Output of a DFT surrogate for real and hypothetical materials.

When InAs0.9375Sb0.0625/In0.8125Ga0.1875As0.625P0.375 on AlAs0.55Sb0.45(001) is calculated with ML-HSE06 + SOC (remark: this method failed a lab check), the VBO (InAs$_{0.9375}$Sb$_{0.0625}$ − In$_{0.8125}$Ga$_{0.1875}$As$_{0.625}$P$_{0.375}$) is 0.4 eV.

When Bi$_2$Se$_3$ (0001) covered by Rb$_2$O (111) is calculated with ML-r2SCAN+rVV10 with HSE06 band edges, the VBO (Rb$_2$O − Bi$_2$Se$_3$) is 0.6 eV.

We ran ML-r2SCAN on the Ag$_2$Rh(110) surface in Immm, #71 and found that its WF is 4.6 eV.

We ran ML-B3LYP on CaMg$_4$CdO$_6$ in Cc, #9 and found that its ε$_{inf}$ is 3.3.

We ran ML-r2SCAN on Sr$_3$V$_2$O$_8$ in C2/m, #12 and found that its r2SCAN high-frequency relative permittivity is 3.5.

When Ge (110) covered by Ba$_2$ZrO$_4$ (001), coincidence cell 3 is calculated with ML-r2SCAN+rVV10 (remark: this method failed a lab check), the interfacial work of separation is 0.7 J/m2.

When the SrOs$_2$O$_6$(0001) surface in P-31m, #162 is calculated with an ML model of the study of adsorption in HSE06 (starting from r2SCAN's structures), the HSE06 adsorption energy of F is 0.4 eV.

When Tm (10-11) covered by Cu$_2$ZnSiS$_4$ (010) is calculated with ML-r2SCAN+rVV10 (remark: this method failed a lab check), the interfacial work of separation is 2.5 J/m2.